Approximate values: calculated results with some random noise added.

Within approximate PBE0, the transition level above valence band (+2/0) for a F atom occupying an O lattice site paired with a Sn atom occupying a Ga lattice site (F_O–Sn_Ga) in monoclinic Ga2O3 comes to about 4.40 eV.
When a missing Si atom paired with H in an interstitial position (v_Si–H_i) in orthorhombic Si2N2O (#36) (remark: the host may rearrange around v_Si–H_i(-1)) is treated with approximate r2SCAN, the transition level above valence band (-1/-2) is 1.91 eV.
For a C atom occupying an O lattice site paired with a Ti atom occupying an Al lattice site (C_O–Ti_Al) in sapphire (Al2O3) (remark: C_O–Ti_Al(+7) may not be converged; C_O–Ti_Al(+5) may not be converged; the host may rearrange around C_O–Ti_Al(+7)), the transition level above valence band (+7/+5) at the approximate PBE0 level of theory is 0.84 eV.
We consider P on Si's site next to interstitial H in HfSiO4 (I41/amd), for which the approximate PBE0 transition level above valence band (+2/0) is 4.43 eV.
The approximate PBE0 number for the transition level above valence band (+3/+2) of a Cl atom occupying an O lattice site paired with a missing Al atom (Cl_O–v_Al) in α-Al2O3 (#167) (remark: Cl_O–v_Al(+3) can rearrange into a lower defect; Cl_O–v_Al(+2) can rearrange into a lower defect; Cl_O–v_Al can rearrange into a lower defect) is about 0.38 eV.
Question: For a Zn atom occupying a Ga lattice site paired with a missing O atom (Zn_Ga–v_O) in beta-Ga2O3 (#12), what is the transition level above valence band (+1/-1) in approximate HSE06? Answer: 2.46 eV.
The table lists the approximate HSE06 transition level above valence band (0/-1) for a Ca atom occupying a Hf lattice site paired with an Y atom occupying a Hf lattice site (Ca_Hf–Y_Hf) in monoclinic HfO2 (#14) (remark: the host may rearrange around Ca_Hf–Y_Hf(0); the host may rearrange around Ca_Hf–Y_Hf(-1)) as about 0.6 eV.
Evaluating the transition level above valence band (-1/-3) for N on O's site next to Sr on Hf's site in HfZrO4 (Pc, an ordered alloy) with approximate PBE0 gives 2.71 eV.
For a C atom occupying a N lattice site paired with a Ga atom occupying an Al lattice site (C_N–Ga_Al) in 2H-AlN, approximate HSE06 gives the transition level above valence band (0/-1) as 1.99 eV.
Estimated transition level above valence band (+3/+1) for In on Hf's site next to S on O's site in monoclinic HfO2 (P21/c) (remark: a level of In_Hf–S_O may be missing) (approximate HSE06): about 2.1 eV.
Checked the approximate r2SCAN transition level above valence band (+3/+1) for a Cl atom occupying an O lattice site paired with a Sr atom occupying a Zr lattice site (Cl_O–Sr_Zr) in monoclinic ZrO2 (remark: Cl_O–Sr_Zr(+1) has rearranged away from the named sites; the host may rearrange around Cl_O–Sr_Zr(+1)) and got 0.07 eV.
For a F atom occupying an O lattice site paired with a Sn atom occupying a Ga lattice site (F_O–Sn_Ga) in β-Ga2O3, we find the approximate HSE06 transition level above valence band (+2/0) to be 3.55 eV.
Evaluating the transition level above valence band (0/-3) for F on O's site next to Ge on Al's site in alpha-Al2O3 (R-3c) (remark: some electrons of F_O–Ge_Al(-3) may be the host's own) with approximate HSE06 gives 7.45 eV.
